Surrogate-model predictions

With estimated r2SCAN+rVV10, we obtain for tetragonal Pd4S(110)/tetragonal SnO2(101) (remark: this method failed a lab check: work of separation) a work of separation (WoS) of 1.8 J m-2.
Calculations on hexagonal Ti(0001)/cubic KBr(110) with estimated r2SCAN+rVV10 (remark: this method failed a lab check: work of separation) yield a work of separation (WoS) of 0.6 J m-2.
Calculations on B2 SmRh(100)/pyrochlore Bi2Ru2O7(100) with estimated r2SCAN+rVV10 yield a work of separation (WoS) of 4.5 J m-2.
With estimated r2SCAN+rVV10, we obtain for cubic PbF2(110)/tetragonal AlGaAs2(001) [zincblende (100)] a work of separation (WoS) of 0.5 J m-2.
Calculations on tetragonal BaNb4O6(001)/orthorhombic perovskite SrNbO3(010) with estimated r2SCAN+rVV10 yield a work of separation (WoS) of 2.8 J m-2.
With estimated r2SCAN+rVV10, we obtain for hexagonal Nb3Se4(11-20)/hexagonal Zr3Al3C5(0001) a work of separation (WoS) of 1.3 J m-2.
Calculations on P63/mmc Ho(0001) on Fd-3m HfMo2(111) with estimated r2SCAN+rVV10 yield a work of separation (WoS) of 3.8 J m-2.
Calculations on tetragonal Sn(110)/hexagonal YSi2(11-20) with estimated r2SCAN+rVV10 yield a work of separation (WoS) of 1.1 J m-2.
With estimated r2SCAN+rVV10, we obtain for cubic Ir(110)/orthorhombic NiSi(001) a work of separation (WoS) of 4.8 J m-2.
With estimated r2SCAN+rVV10, we obtain for tetragonal TaO2(101)/cubic SrTl(111) a work of separation (WoS) of 1.5 J m-2.
Calculations on Pm-3m HfRu(100) on P-4m2 AlGaAs2(001) [zincblende (100)] with estimated r2SCAN+rVV10 (remark: this method failed a lab check: work of separation) yield a work of separation (WoS) of 2.9 J m-2.
With estimated r2SCAN+rVV10, we obtain for P-3m1 SnS2(0001) on I-42m Cu2CdSiTe4(001) a work of separation (WoS) of 0.3 J m-2.
With estimated r2SCAN+rVV10, we obtain for Pbcn W2C(101) on P42/mnm Ti2N(110) a work of separation (WoS) of 6.5 J m-2.
Calculations on Fm-3m CaO(100) on Pm-3m Mg3NF3(100) with estimated r2SCAN+rVV10 yield a work of separation (WoS) of 0.7 J m-2.
With estimated r2SCAN+rVV10, we obtain for α-Ta(100)/A15 W(100) a work of separation (WoS) of 5.5 J m-2.
With estimated r2SCAN+rVV10, we obtain for trigonal SiTe2(0001)/orthorhombic Nb3B4(001) a work of separation (WoS) of 3 J m-2.
Calculations on cubic AuZn(111)/orthorhombic YGe(010) with estimated r2SCAN+rVV10 yield a work of separation (WoS) of 2.4 J m-2.
Calculations on hexagonal Pt2Si3(0001)/hexagonal Zr5Al3C(10-10) with estimated r2SCAN+rVV10 yield a work of separation (WoS) of 3.4 J m-2.
With estimated r2SCAN+rVV10, we obtain for Fm-3m BaS(100) on F-43m YPtSb(110) a work of separation (WoS) of 0.9 J m-2.
With estimated r2SCAN+rVV10, we obtain for Fm-3m Ag(110) on Fm-3m GeTe(111) (remark: this method failed a lab check: work of separation) a work of separation (WoS) of 1.1 J m-2.
Calculations on normal spinel MgIn2S4(100)/cubic BeS(100) with estimated r2SCAN+rVV10 yield a work of separation (WoS) of 0.9 J m-2.
With estimated r2SCAN+rVV10, we obtain for the Zn(0001)/B-terminated MgB2(0001) interface (remark: this method has passed no lab check, and failed one on pairs that react) an interfacial cleavage energy of 2.8 J m-2.
Calculations on R-3m CaGa2As2(10-14) on Pnma BaI2(100) with estimated r2SCAN+rVV10 yield a work of separation (WoS) of 0.4 J m-2.
With estimated r2SCAN+rVV10, we obtain for Pm-3m YZn(100) on Pm-3m KZnF3(100) (remark: this method failed a lab check: work of separation) a work of separation (WoS) of 2.5 J m-2.